Properties predicted by machine learning for known or invented materials

When the Na8Ta9N18 (0001) surface (space group P-31m, No. 162) is calculated with ML-r²SCAN, the vacuum work function is 2.3 eV.
We ran ML-r²SCAN on the LiSrSb (110) surface (space group F-43m, No. 216) and found that its ionization potential is 3.8 eV.
We ran ML-r2SCAN+rVV10 on Cu2InAlSeS3 (space group P1) and found that its G-modulus is 30 GPa.
We ran ML-r2SCAN with HSE06 band edges on V on W's site in WO3 (space group P-1) (in the growth that favours it most) (remark: further charges may be stable) and found that its defect formation energy E^f for a mid-gap Fermi level is 1.3 eV.
We ran ML-HSE06 on a substitutional antimony impurity at the selenium site in CdSe (space group F-43m, No. 216) (remark: further charges may be stable) and found that its (+1/0) thermodynamic transition level above the valence band edge is 0.4 eV.
We ran ML-r2SCAN with HSE06's shift on amorphous Si81Sr19 oxynitride with 59% N (remark: a learned potential made the glass; this method failed a lab check) and found that its predicted E_Tauc is 4.8 eV.
We ran ML-r2SCAN+rVV10 on hafnium nitride (001) with a calcium(001) overlayer (remark: this method failed a lab check) and found that its W_sep is 1.3 J/m².
When CsCo(SeO4)2 (space group P-1, No. 2) is calculated with ML-r2SCAN+U, the predicted bandgap energy is 1.6 eV.
We ran ML-HSE06 + spin-orbit coupling on the interface of indium nitride with In0.25Al0.375Ga0.375N on a (0001) AlN substrate (remark: this method failed a lab check) and found that its valence band lineup (InN measured from In0.25Al0.375Ga0.375N) is 0.8 eV.
When NaCdCl3 (space group Pnma, No. 62) is calculated with ML-r2SCAN and r2SCAN+rVV10, the static dielectric constant ε0 is 8.
When Al/Nb site exchange in Ta2Nb3Al (space group Cmmm, No. 65) (charge: 0) is calculated with ML-r²SCAN, the energy cost of swapping two nearby atoms is -0.1 eV.
When Ni2H4N2O4 (space group P-1, No. 2) is calculated with ML-HSE06, the predicted bandgap energy is 3.3 eV.
When Ca3SiO(100) [Pnma] grown on SiGe(110) [F-43m] is calculated with ML-r2SCAN+rVV10 (remark: this method failed a lab check), the W_sep is 1.7 J/m².
We ran ML-r2SCAN+rVV10 on hafnium diboride (0001) [P6/mmm] grown on MgCu2(111) [Fd-3m] (remark: this method failed a lab check) and found that its W_sep is 4.8 J/m².
When NaGaBi (space group Immm) is calculated with ML-r²SCAN, the E_form is -0.2 eV/atom.
We ran ML-HSE06 + spin-orbit coupling on Ge/Zn0.75Cd0.25S0.8125Te0.1875 on In0.0625Ga0.9375As(001) (remark: this method failed a lab check) and found that its conduction band lineup (Zn0.75Cd0.25S0.8125Te0.1875 measured from Ge) is 0.0 eV.
When Lu2V3Ag3WO15 (space group C2/c, No. 15) is calculated with ML-r²SCAN, the me* is 4 m₀.
We ran ML-r2SCAN with HSE06 band edges on the Au2Ga/InAlAs2(110) metal-semiconductor junction (remark: this method failed a lab check) and found that its electron Schottky barrier is 0.7 eV.
We ran ML-r²SCAN on MgZn2As2 (space group I41/acd) (temperature: 300) and found that its average lattice thermal conductivity κL at 300 K without isotope scattering (Boltzmann transport equation, r2SCAN) is 1.4 W/m-K.
When RbMg6Al5Te14 (space group P1, No. 1) is calculated with ML-GW (G₀W₀@r2SCAN), the predicted bandgap energy is 3.6 eV.
We ran ML-r2SCAN+rVV10 with HSE06 band edges on lanthanum aluminate (11−20) with a ruthenium(0001) overlayer and found that its electron Schottky barrier is 1.8 eV.
When the vanadium disulfide–monolayer molybdenum disulfide interface is calculated with ML-r2SCAN+rVV10 with HSE06 band edges (remark: this method failed a lab check), the electron Schottky barrier is 1.3 eV.
When the CaNiAs (102) surface (space group Pnma, No. 62) is calculated with ML-r²SCAN, the O adsorption energy (r2SCAN) is -0.9 eV.
When Lu3Mg6Mn2Pd11Au4 (space group Cmmm, No. 65) is calculated with ML-r²SCAN, the E_form is -0.7 eV/atom.